The following values are all machine-learning estimates of the named functional's results, rather than calculations or measurements. Some random noise has been added.

The estimated HSE06 number for the defect binding energy (pair and separate parts all uncharged, positive means bound) of a complex of W substituting for Ga and the Bi-on-As substitution at nearest-neighbour separation in zinc-blende GaAs is about 0.5 eV.
Q: What is the estimated HSE06 neutral complex binding energy for a pair of adjacent defects in HfSiO4 (I41/amd) comprising Cu substituting for Si and Ag at an interstitial site? A: about 6.1 eV.
For the nearest-neighbour configuration of P occupying one Mo site and the Ta_Te substitutional defect in monolayer MoTe2, estimated HSE06 gives the defect binding energy (pair and separate parts all uncharged, positive means bound) as about 3.0 eV.
If you need the neutral-pair binding energy for the nearest-neighbour configuration of a single P atom replacing Ga and an extra O atom between lattice sites in wurtzite GaN, estimated HSE06 gives 2.7 eV.
The pairing energy (isolated neutral defects minus neutral pair, positive if bound) obtained with estimated HSE06 for the first-neighbour pair formed by one As atom in place of a host O atom and substitutional S on the O site in zircon, ZrSiO4 is about -0.1 eV.
The entry for the Sb_P substitutional defect with a single B interstitial as its nearest neighbour in InP (F-43m) records the estimated HSE06 binding energy (drop in energy from two distant neutral defects to one neutral pair) as about 0.0 eV.
Our estimated HSE06 estimate of the binding energy (drop in energy from two distant neutral defects to one neutral pair) for the 1NN complex of substitutional Na on the Cd site with a single F atom replacing Te in zinc-blende CdTe is 2.4 eV.
This section concerns cubic BN with Ba at a site normally held by B sitting right next to Au at an interstitial site (remark: all defects neutral), whose pair binding energy in estimated HSE06 is 2.64 eV.
Estimated HSE06 predicts the association energy (energy released on pairing, with all species neutral) for Bi occupying one Sc site as a nearest neighbour of the Cu interstitial in bixbyite Sc2O3 to be 1.18 eV.
The defect-pair binding energy for a complex of a single Zn interstitial and an extra vanadium atom between lattice sites at nearest-neighbour separation in crystalline InGaZnO4, with Ga and Zn ordered in rows (remark: all defects neutral), according to estimated HSE06, is about -0.7 eV.
System: GaP containing one Au atom in an interstitial position and O substituting for P as nearest neighbours; functional: estimated HSE06; pairing energy (isolated neutral defects minus neutral pair, positive if bound): about 2.2 eV.
Using estimated HSE06, we find that the binding energy (neutral pair relative to its separate neutral parts, positive if bound) for Sc at a site normally held by Ti with an interstitial Co atom as its nearest neighbour in TiO2 (I41/amd) is about 3.6 eV.
In the case of the 1NN complex of one H atom in an interstitial position with Ru on the Ga sublattice in zinc-blende GaP, the pair dissociation energy (energy needed to split the neutral pair into isolated neutral defects) from estimated HSE06 is 1.4 eV.
Note on a defect pair in InGaAs2 with the Re_In substitutional defect next to a single Na interstitial (remark: all defects neutral): pair binding energy with estimated HSE06 is 0.6 eV.
Estimated HSE06 | an interstitial C atom as a nearest neighbour of substitutional Ta on the Ga site in GaSb (F-43m) | complex binding energy (sum of the two neutral formation energies minus that of the neutral pair) | 2.8 eV
